- PtHfO4 (No. 18), (010)-oriented surface: ML-r2SCAN meta-GGA ionisation energy 6.66 eV
- Fr2Se (No. 225), (331)-oriented surface: ML-r2SCAN+rVV10 ionisation energy 2.83 eV
- MoGdO4Cl (No. 12), (11-1)-oriented surface: ML-r2SCAN meta-GGA ionisation energy 8.09 eV
- FeGa2SiN2 (No. 15), (111)-oriented surface: ML-r2SCAN meta-GGA ionisation energy 4.44 eV
- Zn2TeS (No. 33), (100)-oriented surface: ML-r2SCAN+rVV10 ionisation energy 5.83 eV
- MgGaAlSb2S (Imm2), (010) surface: ML-r2SCAN meta-GGA ionisation energy 4.87 eV
- Mg4Se3S (I-42m), (102) surface: ML-r2SCAN+rVV10 ionisation energy 6.45 eV
- As2TeS2 (No. 14), (41-1)-oriented surface: ML-r2SCAN+rVV10 ionisation energy 5.50 eV
- Ni2CuO3 (No. 14), (010)-oriented surface: ML-r2SCAN+U+rVV10 ionisation energy 5.10 eV
- AcLaO2Te (No. 63), (151)-oriented surface: ML-r2SCAN+rVV10 ionisation energy 3.68 eV
- WZn3O6 (No. 193), (10-12)-oriented surface: ML-r2SCAN meta-GGA ionisation energy 6.80 eV
- KZnGa3P4 (R3m), (10-11) surface: ML-r2SCAN+rVV10 ionisation energy 4.15 eV
- InSiTaO6 (No. 102), (110)-oriented surface: ML-r2SCAN meta-GGA ionisation energy 7.65 eV
- Ba2SrGeO5 (I4/mcm), (103) surface: ML-r2SCAN meta-GGA ionisation energy 3.06 eV
- TlBiSe2 (thallium bismuth selenide) (No. 166), (0001)-oriented surface: ML-r2SCAN meta-GGA ionisation energy 4.29 eV
- Al3AgP2Se2 (No. 115), (001)-oriented surface: ML-r2SCAN+rVV10 ionisation energy 5.26 eV